Estimates from a network trained on simulations for possibly hypothetical materials (not calculations):

According to ML-r2SCAN, quasi-harmonic to first order, Nb10Si3B3 (Fmm2) has a mean linear thermal expansion at 300 K by r2SCAN of 6 10⁻⁶/K. According to ML-r2SCAN, quasi-harmonic to first order, FeBe2Si (F-43m) has a mean linear thermal expansion at 300 K by r2SCAN of 12 10⁻⁶/K. At the ML-r²SCAN level, Zr5Zn3 (P63/mcm) shows a mean linear thermal expansion at 300 K of 9 ppm/K. According to ML-r2SCAN, quasi-harmonic to first order, Fr6Pu9Sc3Se3S19 (P-1) has a mean linear thermal expansion at 300 K by r2SCAN of 14 10⁻⁶/K.